Estimates for ideal, clean interfaces

Bi2O2Se (112) (I4/mmm) with a MnAl (001) (P4/mmm) overlayer was studied in ML-r2SCAN+rVV10 (remark: this method failed a lab check: work of separation), where its work of separation equals 1.87 J/m^2.
Ia-3 AgSbF6(100) on Pnma BaCl2(100) was studied in ML-r2SCAN+rVV10, where its work of separation equals 0.45 J/m^2.
La (001) on B-terminated MgB2 (0001) was studied in ML-r2SCAN+rVV10 (remark: this method has passed no lab check, and failed one on pairs that react), where its work of separation equals 4.25 J/m^2.
Within ML-r2SCAN+rVV10, R-3m NaErS2(0001) on P-3m1 Pd3P2S8(0001) is found to have a work of separation of 0.28 J/m^2.
K3Sb (10-10) (P63/mmc) with an AlB2 (0001) (P6/mmm) overlayer was studied in ML-r2SCAN+rVV10 (remark: this method failed a lab check: work of separation), where its work of separation equals 0.75 J/m^2.
Within ML-r2SCAN+rVV10, Fd-3m LaRu2(111) on P63/mmc Os(10-11) is found to have a work of separation of 3.95 J/m^2.
P63/mmc Re(10-10) on Fm-3m Rh(100) was studied in ML-r2SCAN+rVV10, where its work of separation equals 5.75 J/m^2.
MoN (11-20) (P63mc) with a Pd2B (101) (Pnnm) overlayer was studied in ML-r2SCAN+rVV10, where its work of separation equals 3.34 J/m^2.
Within ML-r2SCAN+rVV10, P4/mbm V3B2(110) on Pnma Sr2Si(001) (remark: this method failed a lab check: work of separation) is found to have a work of separation of 2.45 J/m^2.
Zr (10-10) (P63/mmc) with a VB2 (10-11) (P6/mmm) overlayer was studied in ML-r2SCAN+rVV10, where its work of separation equals 4.28 J/m^2.
MoS2 (0001) (P63/mmc) with a SrPd2 (100) (Fd-3m) overlayer was studied in ML-r2SCAN+rVV10 (remark: this method failed a lab check: work of separation), where its work of separation equals 1.29 J/m^2.
Within ML-r2SCAN+rVV10, LaPb3 (110) (Pm-3m) with an Ag (100) (Fm-3m) overlayer is found to have a work of separation of 1.44 J/m^2.